# Machine-learning estimates for known or invented materials (not first-principles results)

Calculations on amorphous Ta46Hf35Si19 oxide with ML-r2SCAN with HSE06's shift (remark: a learned potential made the glass; this method failed a lab check) yield an estimated optical band gap E_g from the Tauc plot of 4.96 eV.

Calculations on amorphous Zr66La18Y12Al4 oxide with ML-r2SCAN with HSE06's shift (remark: a learned potential made the glass; this method failed a lab check) yield an estimated optical band gap E_g from the Tauc plot of 5.23 eV.

Calculations on amorphous P74Te21Ge5 oxide with ML-r2SCAN with HSE06's shift (remark: a learned potential made the glass; this method failed a lab check) yield an estimated optical band gap E_g from the Tauc plot of 4.39 eV.

Calculations on amorphous P–O–N (33.2 at.% P, 34.8 at.% O and 32.1 at.% N) with ML-r2SCAN with HSE06's shift (remark: a learned potential made the glass; this method failed a lab check) yield an estimated optical band gap E_g from the Tauc plot of 5.41 eV.

With ML-r2SCAN with HSE06's shift, we obtain for amorphous Mg–Hf–Al–O (16.7 at.% Mg, 13 at.% Hf, 11 at.% Al and 59.3 at.% O) (remark: a learned potential made the glass; this method failed a lab check) an estimated optical band gap E_g from the Tauc plot of 5.62 eV.

With ML-r2SCAN with HSE06's shift, we obtain for amorphous Al–Zr–W–O (25.9 at.% Al, 6.9 at.% Zr, 3.6 at.% W and 63.6 at.% O) (remark: a learned potential made the glass; this method failed a lab check) an estimated optical band gap E_g from the Tauc plot of 4.45 eV.

Calculations on amorphous Al–Ti–Na–O (32 at.% Al, 4.9 at.% Ti, 3.6 at.% Na and 59.5 at.% O) with ML-r2SCAN with HSE06's shift (remark: a learned potential made the glass; this method failed a lab check) yield an estimated optical band gap E_g from the Tauc plot of 4.43 eV.

Calculations on amorphous Sr–La–Ti–O (29.2 at.% Sr, 11.2 at.% La, 4.5 at.% Ti and 55.1 at.% O) with ML-r2SCAN with HSE06's shift (remark: a learned potential made the glass; this method failed a lab check) yield an estimated optical band gap E_g from the Tauc plot of 4.27 eV.

Calculations on amorphous Hf–W–O (23.5 at.% Hf, 7.4 at.% W and 69.1 at.% O) with ML-r2SCAN with HSE06's shift (remark: a learned potential made the glass; this method failed a lab check) yield an estimated optical band gap E_g from the Tauc plot of 4.15 eV.

With ML-r2SCAN with HSE06's shift, we obtain for amorphous Si35La24Ca21Al20 oxide (remark: a learned potential made the glass; this method failed a lab check) an estimated optical band gap E_g from the Tauc plot of 6.25 eV.

With ML-r2SCAN with HSE06's shift, we obtain for amorphous Zr–Ba–O–N (26.7 at.% Zr, 17 at.% Ba, 28.1 at.% O and 28.1 at.% N) (remark: a learned potential made the glass; this method failed a lab check) an estimated optical band gap E_g from the Tauc plot of 2.92 eV.

With ML-r2SCAN with HSE06's shift, we obtain for amorphous Si–P–B–O–N (27.6 at.% Si, 7.4 at.% P, 3.9 at.% B, 24.5 at.% O and 36.7 at.% N) (remark: a learned potential made the glass; this method failed a lab check) an estimated optical band gap E_g from the Tauc plot of 4.88 eV.

With ML-r2SCAN with HSE06's shift, we obtain for amorphous La–Si–O (31.7 at.% La, 6.9 at.% Si and 61.4 at.% O) (remark: a learned potential made the glass; this method failed a lab check) an estimated optical band gap E_g from the Tauc plot of 5.25 eV.

With ML-r2SCAN with HSE06's shift, we obtain for amorphous SbTeSe (atomic ratio Sb:Te:Se = 43:19:38) (remark: a learned potential made the glass; this method failed a lab check) an estimated optical band gap E_g from the Tauc plot of 0.97 eV.

Calculations on amorphous Ge–Hf–Zr–O (15 at.% Ge, 12 at.% Hf, 6.3 at.% Zr and 66.7 at.% O) with ML-r2SCAN with HSE06's shift (remark: a learned potential made the glass; this method failed a lab check) yield an estimated optical band gap E_g from the Tauc plot of 5.16 eV.

With ML-r2SCAN with HSE06's shift, we obtain for amorphous Si–Zr–O (22.7 at.% Si, 10.7 at.% Zr and 66.7 at.% O) (remark: a learned potential made the glass; this method failed a lab check) an estimated optical band gap E_g from the Tauc plot of 5.84 eV.